# Output of a DFT surrogate for materials that may not exist (not calculations)

ML-r²SCAN+U run on tetragonal Mg3CuMoF11 in P42/nmc finished: effective mass of holes = 12 m_e
ML-r2SCAN run on trigonal Hf5ZrZn2N7 in P3m1 finished: enthalpy of formation = -1.6 eV/atom
ML-r2SCAN run on hexagonal K18SbP5 in P-6m2 finished: estimated energy gap = 0.4 eV
ML-r²SCAN+U and HSE06 run on tetragonal Rb2FeF4 in I4/mmm finished: static dielectric constant ε_0 = 7
ML-r2SCAN run on tetragonal KTl2Zn2F7 in I4/mmm finished: conduction-band effective mass = 0.7 m_e
ML-r²SCAN+rVV10 with HSE06 band edges run on CaGa2As2(10-14)/ZnCr2O4(100) heterojunction finished: valence band offset (CaGa2As2 relative to ZnCr2O4) = 2.9 eV
ML-r²SCAN+rVV10 run on bilayer of AlS (remark: this method failed a lab check) finished: work of adhesion = 0.23 J m-2
ML-r2SCAN run on monoclinic Sc3Tl3GaSnF16 in P21 (remark: without LO-TO splitting) finished: top zone-centre optical mode = 562 1/cm